formula	symmetry	system	method	remark	result
ZnAu4	I4/m	(301) surface	ML-r²SCAN	-	work function φ 4.92 eV
crystalline Ta3MoN4 on amorphous Al2O3	-	-	ML-r²SCAN	a learned potential made the glass; this method failed a lab check	effective gate work function φm,eff 5.09 eV
MnSi2Ir2Ru	Cm	-	ML-r²SCAN	-	shear elastic modulus 95 GPa
amorphous Si0.8In0.2O1.9/GaN interface	-	-	ML-r²SCAN with hybrid band edges	a learned potential made the glass; this method failed a lab check	conduction band offset (CBO, Si0.8In0.2O1.9 relative to GaN) 1.69 eV
Ti3Al(10-10) on Li3NbO4(110)	-	-	ML-r²SCAN+rVV10 with HSE06 band edges	this method failed a lab check	Ec − EF at the interface 0.77 eV
BaHfxGe1−xO3 (x = 0.5)–KNbO3 heterointerface, coherently strained to (001)-oriented SbScO3	-	-	an ML model of a dielectric-dependent hybrid + SOC	this method failed a lab check	ΔEc (KNbO3 relative to BaHf0.5Ge0.5O3) -3.23 eV
titanium molybdenum boride (TiMo3B8)	P2_1/m	-	ML-r²SCAN, quasi-harmonic to first order	-	average linear CTE at 300 K (r2SCAN) 5.6 10⁻⁶/K
SrAl2O(BO3)2	R32	substitutional Zn impurity at the Al site (Zn_Al)	ML-HSE06	further charges may be stable	acceptor ionization energy (0/-) 1.26 eV
Ba3Cd2Si2C2O6F14	Cmcm	(010) surface, from the bulk band edges	ML-HSE06	-	ionisation energy 8.66 eV
Sr2Pb	Fm-3m	-	ML-r²SCAN	-	ion-clamped dielectric constant (r²SCAN) 12.1
1L-PdSe2 supported on Zn(10-10)	-	-	ML-r²SCAN+rVV10 with HSE06 band edges	this method failed a lab check	Ec − EF at the interface 0.78 eV
lanthanum aluminum indium arsenide (LaAl21In2As24)	F-43m	substitutional Fe impurity at the In site (Fe_In), in the growth that favours it most	ML-r²SCAN with HSE06 band edges	further charges may be stable	defect formation energy at mid-gap 0.85 eV
R-3m LiPb(10-11) on R-3c Al2O3(01-12)	-	-	ML-r²SCAN+rVV10	this method failed a lab check	work of separation per unit area 1.05 J m-2
MgBe4TeSe4	Cc	Se diffusing interstitially, path: the easiest	ML-HSE06 on a learned potential's paths	-	diffusion barrier 0.32 eV
GaAs(001)–Li interface	-	-	ML-r²SCAN	-	interface energy per unit area -2.67 J m-2
BaTi(AsO4)2	P-1	(011) surface	ML-r²SCAN	-	surface energy per unit area 0.54 J m-2